Estimates for ideal, clean interfaces

Compound; Method; Work of separation (WoS) [J/m^2]
TiAl(001) with a ZrN(100) overlayer; ML-estimated r2SCAN+rVV10; 3.12